Q: What does ML-r²SCAN+rVV10 give for Rb₂₀Sb₂As₃O₁₅ in R3̄m?
A: The predicted E_gap is 0.0 eV.